Learned estimates of DFT results for possibly hypothetical materials (not first-principles results):

We ran ML-r²SCAN with HSE06's shift on amorphous Al36.4Zr4O53N6.5 (remark: a learned potential made the glass; this method failed a lab check) and found that its predicted E_Tauc is 4.9 eV.
We ran ML-r²SCAN with HSE06's shift on amorphous Se-Ge-Sb-Te (17 at.% Ge, 16 at.% Sb and 16 at.% Te, balance Se) (remark: a learned potential made the glass; this method failed a lab check) and found that its predicted E_Tauc is 1.3 eV.
We ran ML-r²SCAN with HSE06's shift on amorphous Al69Ni31 oxynitride with 41% N (remark: a learned potential made the glass; this method failed a lab check) and found that its predicted E_Tauc is 3.6 eV.
We ran ML-r²SCAN with HSE06's shift on amorphous Te-Si-Se (30 at.% Si and 15 at.% Se, balance Te) (remark: a learned potential made the glass; this method failed a lab check) and found that its predicted E_Tauc is 1.2 eV.
We ran ML-r²SCAN with HSE06's shift on amorphous Mg-P-O (cation ratio Mg:P = 66:34) (remark: a learned potential made the glass; this method failed a lab check) and found that its predicted E_Tauc is 6.0 eV.
When amorphous Ge-Te-Si (26 at.% Te and 8 at.% Si, balance Ge) is calculated with ML-r²SCAN with HSE06's shift (remark: a learned potential made the glass; this method failed a lab check), the predicted E_Tauc is 0.4 eV.
We ran ML-r²SCAN with HSE06's shift on amorphous Te-Sb-La (38 at.% Sb and 13 at.% La, balance Te) (remark: a learned potential made the glass; this method failed a lab check) and found that its predicted E_Tauc is 0.8 eV.
We ran ML-r²SCAN with HSE06's shift on amorphous Sn4Se56Te40 (remark: a learned potential made the glass; this method failed a lab check) and found that its predicted E_Tauc is 0.8 eV.
When amorphous Ti-Te-Pb-O (cation ratio Ti:Te:Pb = 48:35:17) is calculated with ML-r²SCAN with HSE06's shift (remark: a learned potential made the glass; this method failed a lab check), the predicted E_Tauc is 3.6 eV.
We ran ML-r²SCAN with HSE06's shift on amorphous Se-Ge-Te-Ga (29 at.% Ge, 28 at.% Te and 8 at.% Ga, balance Se) (remark: a learned potential made the glass; this method failed a lab check) and found that its predicted E_Tauc is 0.9 eV.
We ran ML-r²SCAN with HSE06's shift on amorphous Sb-Ge-Sn (12 at.% Ge and 9 at.% Sn, balance Sb) (remark: a learned potential made the glass; this method failed a lab check) and found that its predicted E_Tauc is 0.3 eV.
We ran ML-r²SCAN with HSE06's shift on amorphous Si56Mo44 oxide (remark: a learned potential made the glass; this method failed a lab check) and found that its predicted E_Tauc is 4.3 eV.
We ran ML-r²SCAN with HSE06's shift on amorphous Sn34.3Ca2.6O46.7N16.4 (remark: a learned potential made the glass; this method failed a lab check) and found that its predicted E_Tauc is 2.1 eV.
We ran ML-r²SCAN with HSE06's shift on amorphous Se-Sb-S (36 at.% Sb and 10 at.% S, balance Se) (remark: a learned potential made the glass; this method failed a lab check) and found that its predicted E_Tauc is 1.5 eV.
We ran ML-r²SCAN with HSE06's shift on amorphous Sb-Se-Si-Te (42 at.% Se, 13 at.% Si and 3 at.% Te, balance Sb) (remark: a learned potential made the glass; this method failed a lab check) and found that its predicted E_Tauc is 0.8 eV.
When amorphous Te-Ga (17 at.% Ga, balance Te) is calculated with ML-r²SCAN with HSE06's shift (remark: a learned potential made the glass; this method failed a lab check), the predicted E_Tauc is 0.6 eV.
We ran ML-r²SCAN with HSE06's shift on amorphous In-Se-Sb (37 at.% Se and 23 at.% Sb, balance In) (remark: a learned potential made the glass; this method failed a lab check) and found that its predicted E_Tauc is 0.4 eV.
We ran ML-r²SCAN with HSE06's shift on amorphous B27.8Al10.9Sr6.8O33.2N21.2 (remark: a learned potential made the glass; this method failed a lab check) and found that its predicted E_Tauc is 4.9 eV.
We ran ML-r²SCAN with HSE06's shift on amorphous Y-Al-Zr-Hf-O (cation ratio Y:Al:Zr:Hf = 69:14:10:7) (remark: a learned potential made the glass; this method failed a lab check) and found that its predicted E_Tauc is 5.4 eV.
When amorphous Si34.6Ca5.6O29.9N29.9 is calculated with ML-r²SCAN with HSE06's shift (remark: a learned potential made the glass; this method failed a lab check), the predicted E_Tauc is 5.1 eV.
We ran ML-r²SCAN with HSE06's shift on amorphous Sn-In-Se-Sb (26 at.% In, 23 at.% Se and 15 at.% Sb, balance Sn) (remark: a learned potential made the glass; this method failed a lab check) and found that its predicted E_Tauc is 0.3 eV.
When amorphous La-Ta-O (cation ratio La:Ta = 55:45) is calculated with ML-r²SCAN with HSE06's shift (remark: a learned potential made the glass; this method failed a lab check), the predicted E_Tauc is 5.1 eV.
We ran ML-r²SCAN with HSE06's shift on amorphous Ti62Ca38 oxynitride with 48% N (remark: a learned potential made the glass; this method failed a lab check) and found that its predicted E_Tauc is 3.2 eV.
When amorphous Hf-Al-La-O (cation ratio Hf:Al:La = 59:25:16) is calculated with ML-r²SCAN with HSE06's shift (remark: a learned potential made the glass; this method failed a lab check), the predicted E_Tauc is 5.6 eV.